Neural-network predictions for real and hypothetical materials (not first-principles results)

When CuPdSe4 (P2/c) is calculated with ML-r2SCAN, the intensity reflection coefficient at 550 nm is 49.0 %.
We ran ML-r2SCAN on B3FeNi6 (P63mc) and found that its intensity reflection coefficient at 550 nm is 56.3 %.